According to ML-DFT (r2SCAN), Ru<sub>12</sub>Hf<sub>4</sub>C<sub>3</sub> (space group P4/mmm, no. 123) has an elastic shear modulus of 155 GPa. At the ML-DFT (r2SCAN) level, NbLa<sub>3</sub>O<sub>7</sub> (space group Cmcm, no. 63) shows an electronic part of the relative permittivity at the r²SCAN level of 4.68. At the ML-r2SCAN+rVV10 level, Rh (001)/ReB<sub>2</sub> (10−10) (remark: this method failed a lab check) shows a separation work of 5.51 J/m2. According to ML-DFT (r2SCAN), the (111) face of AlZnPd<sub>2</sub> (space group Fm-3m, no. 225) has a surface energy of 1.57 J/m2. According to ML-DFT (r2SCAN), W-B-Cu metallic glass (39 at.% B and 19 at.% Cu, balance W) (remark: a learned potential made the glass; the modulus is about 15% above a fully relaxed glass's) has an elastic modulus (E) of 249 GPa. At the ML-r2SCAN+rVV10 level, amorphous La59Ni41 oxide (remark: a learned potential made the glass) shows a gravimetric density of 6.19 g/cc. At the ML-DFT (r2SCAN) level, Zn<sub>7</sub>Cu<sub>8</sub>Ho<sub>8</sub>Ca (space group Fmm2, no. 42) shows a formation energy of -0.29 eV atom⁻¹. According to ML-hybrid DFT (HSE06), Bi<sub>2</sub>Sn<sub>3</sub>As<sub>6</sub> (space group R3m, no. 160) has an estimated band gap of 0.00 eV. According to ML-hybrid DFT (HSE06), CuNiP<sub>2</sub> (space group P6<sub>3</sub>/mmc, no. 194) has an estimated band gap of 0.00 eV. According to ML-HSE06+SOC, InAs<sub>1−x</sub>P<sub>x</sub> (x = 0.5625)/In<sub>x</sub>Ga<sub>1−x</sub>As (x = 0.3125) on a (110) In<sub>0.55</sub>Ga<sub>0.45</sub>As substrate (remark: this method failed a lab check) has a valence-band offset (InAs<sub>0.4375</sub>P<sub>0.5625</sub> minus In<sub>0.3125</sub>Ga<sub>0.6875</sub>As) of -0.20 eV. According to ML-DFT (r2SCAN), amorphous Zn57Ga36Si7 oxide (remark: a learned potential made the glass) has a static dielectric constant of 11.4. At the ML-DFT (r2SCAN) level, the (10-11) face of Zr<sub>2</sub>N<sub>2</sub>Se (space group P6<sub>3</sub>/mmc, no. 194) (from the bulk band edges) shows an ionization energy of 4.44 eV.